Estimates from a network trained on simulations for real and hypothetical materials (not calculations):

Calculations on Ca$_2$N/1L phosphorene with ML-r2SCAN+rVV10 with HSE06 band edges (remark: this method failed a lab check) yield an n-type barrier height of 0.34 eV.
With ML-r2SCAN+rVV10 with HSE06 band edges, we obtain for graphite/1L phosphorene (remark: this method failed a lab check) an n-type barrier height of 0.74 eV.
With ML-r2SCAN+rVV10 with HSE06 band edges, we obtain for Cu(100)/1L PdSe$_2$ (remark: this method failed a lab check) an n-type barrier height of 0.89 eV.
Calculations on monolayer PdSe2 on TaC(100) with ML-r2SCAN+rVV10 with HSE06 band edges (remark: this method failed a lab check) yield an n-type barrier height of 0.77 eV.
Calculations on Pd(111)/1L GeS with ML-r2SCAN+rVV10 with HSE06 band edges (remark: this method failed a lab check) yield an n-type barrier height of 1.07 eV.
With ML-r2SCAN+rVV10 with HSE06 band edges, we obtain for Ni(111)/1L GeS (remark: this method failed a lab check) an n-type barrier height of 0.93 eV.
Calculations on monolayer α-In2Se3 (tetrahedral In down) on TiS2 with ML-r2SCAN+rVV10 with HSE06 band edges (remark: this method failed a lab check) yield an n-type barrier height of 1.35 eV.
With ML-r2SCAN+rVV10 with HSE06 band edges, we obtain for Pd(110)/1L GeSe (remark: this method failed a lab check) an n-type barrier height of 1.00 eV.
Calculations on monolayer arsenene on Fe(110) with ML-r2SCAN+rVV10 with HSE06 band edges (remark: this method failed a lab check) yield an n-type barrier height of 0.79 eV.
Calculations on NbS$_2$/1L PdS$_2$ with ML-r2SCAN+rVV10 with HSE06 band edges (remark: this method failed a lab check) yield an n-type barrier height of 1.66 eV.
With ML-r2SCAN+rVV10 with HSE06 band edges, we obtain for Mg(10-10)/1L PtS$_2$ (remark: this method failed a lab check) an n-type barrier height of 1.13 eV.
With ML-r2SCAN+rVV10 with HSE06 band edges, we obtain for ZrSiS/1L MoSi$_2$N$_4$ (remark: this method failed a lab check) an n-type barrier height of 1.26 eV.
With ML-r2SCAN+rVV10 with HSE06 band edges, we obtain for VS$_2$/1L ZrS$_3$ (remark: this method failed a lab check) an n-type barrier height of 0.95 eV.
Calculations on Ga(010)/1L WSi$_2$N$_4$ with ML-r2SCAN+rVV10 with HSE06 band edges (remark: this method failed a lab check) yield an n-type barrier height of 1.43 eV.
Calculations on Pt(110)/1L WSi$_2$N$_4$ with ML-r2SCAN+rVV10 with HSE06 band edges (remark: this method failed a lab check) yield an n-type barrier height of 1.07 eV.
With ML-r2SCAN+rVV10 with HSE06 band edges, we obtain for graphite/1L BiOCl (remark: this method failed a lab check) an n-type barrier height of -0.01 eV.